# Output of a DFT surrogate for known or invented materials

Formula & Symmetry & Case & Method & Remark & Result \\
\hline
K2LiBS3 & C2 & C on B's site & ML-r2SCAN+rVV10 with HSE06 band edges & further charges may be stable & E(-1/0) - E_VBM 2.5 eV \\
ScGeS & P4/nmm & (001) surface & an ML model of the study of adsorption in HSE06 (starting from r2SCAN's structures) & - & HSE06 adsorption energy of N 1.2 eV \\
triclinic SnSr3BaO5 & P1, No. 1 & - & ML-r2SCAN+rVV10 & - & predicted band gap 2.3 eV \\
bilayer AgInP2Se6 & - & - & ML-r2SCAN+rVV10 & this method failed a lab check & work of separation W_sep 0.27 J/m² \\
amorphous Si58B28P14 oxide & - & - & ML-r2SCAN+rVV10 & a learned potential made the glass & E_form -2.7 eV per atom \\
SrNiAl & P213 & - & ML-DFT-r2SCAN & without LO-TO splitting & top zone-centre optical mode 338 1/cm \\
orthorhombic Ca4Sb3Ag & Cmmm, No. 65 & - & ML-r2SCAN+rVV10 & - & modulus of elasticity in shear 25 GPa \\
monoclinic As4Se2S3 & C2/c, No. 15 & (20-1) surface plane & ML-DFT-r2SCAN & - & surface energy 0.1 J/m² \\